Machine-learning estimates, not calculations

Ni3Si(110) [Pm-3m] deposited on TiAl3(001) [I4/mmm] was studied in surrogate r2SCAN+rVV10, where its W_sep equals 4.63 J m⁻². YSe(100) [Fm-3m] deposited on YGe(001) [Cmcm] was studied in surrogate r2SCAN+rVV10, where its W_sep equals 1.22 J m⁻².